Properties predicted by machine learning (not first-principles results).

ML-HSE06 + SOC run on interface of AlP with Hg0.125Zn0.125Cd0.3125Mg0.4375Se (substrate: GaSb(001)) (remark: this method failed a lab check) finished: VBO (AlP − Hg0.125Zn0.125Cd0.3125Mg0.4375Se) = 0.6 eV
ML-HSE06 + SOC run on interface of GaAs0.0625P0.375Sb0.5625 with Zn0.3125Cd0.6875S0.75Se0.25 (substrate: InP(001)) (remark: this method failed a lab check) finished: CBO (Zn0.3125Cd0.6875S0.75Se0.25 − GaAs0.0625P0.375Sb0.5625) = -0.5 eV
an ML model of a dielectric-dependent hybrid + SOC run on Sr0.5Pb0.5TiO3/AgSbO3 on Sr0.5Pb0.5TiO3(001) (remark: this method failed a lab check) finished: VBO (Sr0.5Pb0.5TiO3 − AgSbO3) = 0.5 eV
ML-r²SCAN+rVV10 run on amorphous Al47N23Y16Co14 oxynitride with 26% N (remark: a learned potential made the glass) finished: formation energy E_f = -2.4 eV atom⁻¹
ML-HSE run on KY23O34 (Amm2) finished: static dielectric constant ε0 = 14
ML-r²SCAN+rVV10 run on a-Ti14.9Ge11.6Te4.6Nb2O67 (remark: a learned potential made the glass) finished: mass density (ρ) = 4.2 g/cm³
ML-r²SCAN run on Li6TeO6 (R-3) (remark: without LO-TO splitting) finished: maximum zone-center phonon frequency (no LO-TO splitting) = 737 cm⁻¹
an ML model of a dielectric-dependent hybrid + SOC run on interface of BaZr0.75Ti0.25O3 with KTaO3 (substrate: BaZr0.75Ti0.25O3(001)) (remark: this method failed a lab check) finished: VBO (BaZr0.75Ti0.25O3 − KTaO3) = -0.2 eV